ML estimates for known or invented materials (not simulated directly):

With ML-r2SCAN+rVV10, we obtain for monolayer phosphorene on Fe(110) an unrelaxed W_sep of 3.9 J/m². With ML-r2SCAN+rVV10, we obtain for monolayer SnSe on Sn(101) an unrelaxed W_sep of 0.5 J/m². With ML-r2SCAN+rVV10, we obtain for 1L WSSe (S side down) on a RhTe2 electrode an unrelaxed W_sep of 0.3 J/m². Calculations on monolayer SnSe2 on Rh(111) with ML-r2SCAN+rVV10 yield an unrelaxed W_sep of 3.3 J/m². With ML-r2SCAN+rVV10, we obtain for 1L PdSe2 on a PdBi2 electrode an unrelaxed W_sep of 0.4 J/m². Calculations on 1L Bi2Te3 on a Cr (110) electrode with ML-r2SCAN+rVV10 yield an unrelaxed W_sep of 3.4 J/m². Calculations on 1L GaS on a Tl (10-10) electrode with ML-r2SCAN+rVV10 yield an unrelaxed W_sep of 0.3 J/m². With ML-r2SCAN+rVV10, we obtain for 1L MoSSe (Se side down) on an Al (100) electrode an unrelaxed W_sep of 0.4 J/m². With ML-r2SCAN+rVV10, we obtain for 1L GaTe on a PdBi2 electrode an unrelaxed W_sep of 0.3 J/m². With ML-r2SCAN+rVV10, we obtain for 1L PtTe2 on an Au (100) electrode an unrelaxed W_sep of 1.1 J/m². With ML-r2SCAN+rVV10, we obtain for 1L MoS2 on a NbS2 electrode an unrelaxed W_sep of 0.3 J/m². With ML-r2SCAN+rVV10, we obtain for 1L SnS2 on a Cu (110) electrode an unrelaxed W_sep of 4.4 J/m². Calculations on 1L MoS2 on a Ti2CCl2 electrode with ML-r2SCAN+rVV10 yield an unrelaxed W_sep of 0.3 J/m². With ML-r2SCAN+rVV10, we obtain for 1L MoSSe (S side down) on an Al (100) electrode an unrelaxed W_sep of 0.5 J/m². With ML-r2SCAN+rVV10, we obtain for 1L BiOBr on a PtTe2 electrode an unrelaxed W_sep of 0.2 J/m². With ML-r2SCAN+rVV10, we obtain for 1L PbI2 on a Pd (111) electrode an unrelaxed W_sep of 1.1 J/m².